Within ML-r2SCAN shifted to the HSE06 gap, TlCu$_2$Si$_3$O$_{10}$ [Imm2, no. 44] is found to have a refractive index at 589 nm (along c) of 2.1.